Surrogate-model predictions

Crystal & Symmetry & System & Method & Complex binding energy (Fermi energy at the conduction band edge, positive = bound) [eV] \\
\hline
tetragonal SrTiO3 & I4/mcm & Sc on Ti's site next to interstitial Li & ML-HSE06 & -0.1 \\